# A fitted model's guesses (not calculations)

- CaHf₄Mn₃BiSb₃ [P-62m, hexagonal]: ML-r²SCAN maximum integrated spin magnetization within an atomic sphere 3.5 Bohr magnetons
- Ti6CoAu5 [Cmmm]: ML-r²SCAN maximum integrated spin magnetization within an atomic sphere 1.6 Bohr magnetons
- Li₂CoGaF₈ [Cmmm, orthorhombic]: ML-r²SCAN+U maximum integrated spin magnetization within an atomic sphere 3.0 Bohr magnetons
- Mn₅Ru₆Al [Immm, orthorhombic]: ML-r²SCAN maximum integrated spin magnetization within an atomic sphere 3.5 Bohr magnetons
- Ni₂Tb₆Sn [C2/m, monoclinic]: ML-r²SCAN (remark: 4f moments left out) maximum integrated spin magnetization within an atomic sphere 0.1 Bohr magnetons
- Cr2(MoO4)3 [P21/c]: ML-r²SCAN+U maximum integrated spin magnetization within an atomic sphere 2.4 Bohr magnetons
- Co(CH4N2Ag)2(AgCN)2 [P-1]: ML-r²SCAN+rVV10 maximum integrated spin magnetization within an atomic sphere 2.0 Bohr magnetons
- Rb3Ag2NiCl9 [P-3m1]: ML-r²SCAN+U+rVV10 maximum integrated spin magnetization within an atomic sphere 1.5 Bohr magnetons
- Mg2MnIrO6 [Pc]: ML-r²SCAN+U maximum integrated spin magnetization within an atomic sphere 3.0 Bohr magnetons
- GdHBr2 [P63/mmc]: ML-r²SCAN+rVV10 maximum integrated spin magnetization within an atomic sphere 7.0 Bohr magnetons
- BaCoP2O7 [P21/c]: ML-r²SCAN+U maximum integrated spin magnetization within an atomic sphere 2.6 Bohr magnetons
- CrScCoO [Pmc2₁, orthorhombic]: ML-r²SCAN maximum integrated spin magnetization within an atomic sphere 2.7 Bohr magnetons
- MnCrIrO₆ [P1, triclinic]: ML-r²SCAN+U maximum integrated spin magnetization within an atomic sphere 3.0 Bohr magnetons
- CrRuPt₂ [Pmm2, orthorhombic]: ML-r²SCAN maximum integrated spin magnetization within an atomic sphere 2.8 Bohr magnetons
- CaMn₂Ga₉ [P6/mmm, hexagonal]: ML-r²SCAN maximum integrated spin magnetization within an atomic sphere 2.4 Bohr magnetons
- MnPd₃W₄ [C2/m, monoclinic]: ML-r²SCAN maximum integrated spin magnetization within an atomic sphere 3.6 Bohr magnetons